Surrogate-model predictions

At the ML-predicted HSE level, the Si$_{\mathrm{Zr}}$-Na$_{\mathrm{Zr}}$ associate in monoclinic zirconia shows an E$_{bind}$ (Fermi level at the host's own trapped hole's level, positive means attraction) of 0.72 eV.
At the ML-estimated HSE level, the Co$_{\mathrm{i}}$-Si$_{\mathrm{S}}$ associate in 2H-molybdenum disulfide (remark: shallow levels aren't counted) shows a (0/-) acceptor level above the valence band of 0.88 eV.